a-Te-Ge (13 at.% Ge, balance Te) | ML-r²SCAN+D3 (remark: a learned potential made the glass) | predicted band gap Eg excluding band-tail states: 0.9 eV
a-GeAlON (32 at.% Ge, 5.2 at.% Al, 44.6 at.% O and 18.2 at.% N) | ML-DFT-r2SCAN (remark: a learned potential made the glass) | predicted Eg (with band tails): 2.7 eV
a-As-Te-Ge-S-Ga (27 at.% Te, 18 at.% Ge, 18 at.% S and 10 at.% Ga, balance As) | ML-r²SCAN+D3 (remark: a learned potential made the glass) | predicted band gap Eg excluding band-tail states: 1.3 eV
amorphous Sb31As3Te44S22 | ML-DFT-HSE06 (remark: a learned potential made the glass) | predicted band gap Eg excluding band-tail states: 1.4 eV
a-Ga-Te-As (17 at.% Te and 10 at.% As, balance Ga) | ML-DFT-HSE06 (remark: a learned potential made the glass) | predicted band gap Eg excluding band-tail states: 1.7 eV
amorphous Ge15As17Se39S29 | ML-r²SCAN+D3 (remark: a learned potential made the glass) | predicted band gap Eg excluding band-tail states: 2.0 eV
a-Sb-S-Si-As (27 at.% S, 25 at.% Si and 19 at.% As, balance Sb) | ML-r²SCAN+D3 (remark: a learned potential made the glass) | predicted band gap Eg excluding band-tail states: 1.4 eV
a-S-Ge-Te-Sb (29 at.% Ge, 20 at.% Te and 13 at.% Sb, balance S) | ML-DFT-HSE06 (remark: a learned potential made the glass) | predicted band gap Eg excluding band-tail states: 1.9 eV
a-Y-Si-Ta-O (cation ratio Y:Si:Ta = 78:12:10) | ML-DFT-HSE06 (remark: a learned potential made the glass) | predicted Eg (with band tails): 5.1 eV
a-SiScLaON (26 at.% Si, 7.5 at.% Sc, 2.1 at.% La, 60.6 at.% O and 3.9 at.% N) | ML-DFT-HSE06 (remark: a learned potential made the glass) | predicted Eg (with band tails): 5.0 eV
a-Se-S-Sb (31 at.% S and 7 at.% Sb, balance Se) | ML-DFT-HSE06 (remark: a learned potential made the glass) | predicted band gap Eg excluding band-tail states: 2.2 eV
a-Al-Mg-O (cation ratio Al:Mg = 80:20) | ML-DFT-HSE06 (remark: a learned potential made the glass) | predicted Eg (with band tails): 5.0 eV
a-Te-Sb-As (35 at.% Sb and 27 at.% As, balance Te) | ML-DFT-HSE06 (remark: a learned potential made the glass) | predicted band gap Eg excluding band-tail states: 1.2 eV
a-SiSrON (21.7 at.% Si, 20 at.% Sr, 48.4 at.% O and 9.9 at.% N) | ML-DFT-HSE06 (remark: a learned potential made the glass) | predicted Eg (with band tails): 4.2 eV
amorphous strontium aluminum silicon oxide (Sr0.46Al0.33Si0.21O1.375) | ML-DFT-r2SCAN (remark: a learned potential made the glass) | predicted Eg (with band tails): 3.9 eV
a-S-Sb-Ga (30 at.% Sb and 16 at.% Ga, balance S) | ML-DFT-HSE06 (remark: a learned potential made the glass) | predicted band gap Eg excluding band-tail states: 2.0 eV